In place of calculations or measurements, all entries below give a machine-learned model's estimate of what the named method would yield. Some random noise has been added.

Result for Ba on Zn's site next to Fe on Zn's site in zinc-blende ZnS (F-43m), ML-HSE06 level, pairing energy (neutral pair from neutral constituents, energy cost of separating the pair): 0.40 eV.
ML-HSE06 predicts the Eb (neutral defects, energy released on pairing) for Mn on W's site next to interstitial Nb in 2H-WS2 (P63/mmc) to be about 1.64 eV.
Checked the ML-HSE06 pairing energy for neutral defects (positive means attraction) for the Fe–W complex (Fe$_\text{Mo}$–W$_\text{i}$) in molybdenite (moly disulfide) (P6$_{3}$/mmc) and got about 2.5 eV.
We report the ML-HSE06 pair binding energy for neutral defects (isolated defects minus complex) for Al on Ga's site next to Zr on Ga's site in wurtzite GaN (P63mc) as 1.2 eV.
ML-HSE06 E_bind for neutral defects (positive if bound) for the complex formed by a Ru-for-Be substitution and an interstitial Pt atom in bromellite (BeO): about 3.1 eV.
What does ML-HSE06 give for the complex binding energy (energy released on pairing) for neutral defects of Be on B's site next to interstitial Au in h-BN (P63/mmc)? about 2.54 eV.
Turning to the vacancy–carbon complex (v_{S}–C_{W}) in 2H-WS2 (P6_3/mmc), the ML-HSE06 binding energy (positive if they attract) (between neutral defects) amounts to 1.55 eV.
According to ML-HSE06, the binding energy (positive if they attract) (between neutral defects) for a pair made of lithium incorporated on the zinc sublattice and tungsten incorporated on the zinc sublattice in ZnSe equals about 2.97 eV.
The value we adopt for the ML-HSE06 binding energy (energy cost of separating the pair) for neutral defects of a complex of Ti at an interstitial site and Sc at an interstitial site in zinc-blende ZnS (F-43m) is about 2.0 eV.
